Rough figures, taken from calculations and perturbed at random

compound  symmetry  system  method  acceptor level (0/1−) above Ev [eV]
cubic Y2O3  Ia-3  Zr on Y's site next to Zr on Y's site  approximate HSE  5.11